Estimated by a model fitted to DFT

| formula | space group | system | theory | result |
|---|---|---|---|---|
| zinc-blende ZnTe | - | nearest-neighbor Beᵢ–W_Zn pair | ML-estimated HSE06 | association energy for neutral defects (positive if bound) 0.59 eV |
| rhombohedral perovskite lanthanum aluminate | - | nearest-neighbor Na_La–Br_O pair | surrogate HSE06 | association energy for (Br_O-Na_La)⁺¹ from Br_O⁺² + Na_La⁻¹ (positive if bound) 1.59 eV |
| zinc-blende GeSi | - | nearest-neighbor Ru_Si–F_Si pair, long-range-ordered alloy | ML-predicted HSE06 | association energy for (F_Si-Ru_Si)⁻² from F_Si⁻¹ + Ru_Si⁻¹ (positive if bound) 0.56 eV |
| α-quartz germanium dioxide | - | nearest-neighbor Coᵢ–Mo_Ge pair | ML-estimated HSE06 | association energy for (Mo_Ge-Coᵢ)⁺² from Mo_Ge⁺¹ + Coᵢ⁺¹ (positive if bound) -0.41 eV |
| zinc-blende gallium arsenide | F-43m, No. 216 | nearest-neighbor Naᵢ–Ga_As pair | ML-predicted HSE06 | association energy for (Ga_As-Naᵢ)⁻¹ from Ga_As⁻² + Naᵢ⁺¹ (positive if bound) 0.85 eV |
| corundum (alumina) | - | nearest-neighbor Cuᵢ–Re_Al pair | estimated HSE06 | association energy for (Re_Al-Cuᵢ)⁺⁶ from Re_Al⁺⁴ + Cuᵢ⁺² (positive if bound) -2.54 eV |
| wurtzite gallium nitride | P6₃mc, No. 186 | nearest-neighbor Nᵢ–F_N pair | surrogate HSE06 | association energy for (F_N-Nᵢ)⁻¹ from F_N⁰ + Nᵢ⁻¹ (positive if bound) 2.24 eV |
| monoclinic ZrO2 | P21/c | Ta on Zr's site next to Ta on Zr's site | estimated HSE06 | association energy for neutral defects (positive if bound) 0.16 eV |
| beta-silicon nitride | - | nearest-neighbor S_N–Fe_Si pair | surrogate HSE06 | association energy for neutral defects (positive if bound) 4.77 eV |
| beta-gallium oxide | - | nearest-neighbor S_O–Cd_Ga pair | ML-HSE06 | association energy for (Cd_Ga-S_O)⁺⁵ from Cd_Ga⁺¹ + S_O⁺⁴ (positive if bound) 3.18 eV |
| alpha-quartz silica | - | nearest-neighbor C_O–Be_Si pair | surrogate HSE06 | association energy for neutral defects (positive if bound) 5.38 eV |
| ferroelectric orthorhombic hafnium oxide | - | vanadium in an interstitial position next to H in an interstitial position | ML-predicted HSE06 | association energy for n-type limit, E_F = E_c (positive if bound) 0.15 eV |